# Machine-learning estimates for possibly hypothetical materials (not simulated directly)

ML-r2SCAN+rVV10 run on Pr8Ge3PTe4 (R-3m) finished: unscreened Drude plasma frequency ħω_p = 2.6 eV
ML-r²SCAN run on NbIr2Ca (I4/mmm) finished: unscreened Drude plasma frequency ħω_p = 4.7 eV